Cs2P3(111) [Fmmm]/AlInAs2(112) [P-4m2] [zincblende (110)] stack, lattice match 4; ML-r2SCAN+rVV10 with HSE06 band edges; valence offset (film less substrate): 0.74 eV